Properties predicted by machine learning for possibly hypothetical materials (not simulated directly):

Task: estimate the ML-r²SCAN+U+rVV10 result for CrCoMoI3Br6 [C2/c, No. 15].
Answer: estimated band gap E_g 0.70 eV

Task: estimate the ML-r²SCAN+rVV10 with HSE06 band edges result for Gd2BiO2 (001) (I4/mmm) on a KF (100) (Fm-3m) substrate, fit 2 (remark: this method failed a lab check; 4f levels left out).
Answer: electron Schottky barrier 1.32 eV

Task: estimate the ML-r2SCAN meta-GGA result for strontium niobium oxide (Sr4Nb4O11) [P4/mmm, No. 123].
Answer: estimated band gap E_g 0.00 eV

Task: estimate the ML-r2SCAN meta-GGA result for LiCaTiBePt4 [R-3m, No. 166].
Answer: estimated band gap E_g 0.00 eV

Q: What does ML-r²SCAN+rVV10 give for GeSbTeS glass (atomic ratio Ge:Sb:Te:S = 13:18:46:23) (remark: a learned potential made the glass)?
A: The formation energy is -0.06 eV per atom.

Task: estimate the ML-r2SCAN meta-GGA result for Rb3SbO5 [P321, No. 150].
Answer: bulk modulus 33.6 GPa

Q: What does ML-r²SCAN+rVV10 with HSE06 band edges give for YN (100) (Fm-3m) on top of SnF3 (100) (Fm-3m)?
A: The band offset VBM(YN) − VBM(SnF3) is 1.94 eV.

Task: estimate the ML-HSE06 hybrid DFT result for a (510)-oriented surface of AsNF2 [Cmc21, No. 36] (from the bulk band edges).
Answer: ionization potential 8.96 eV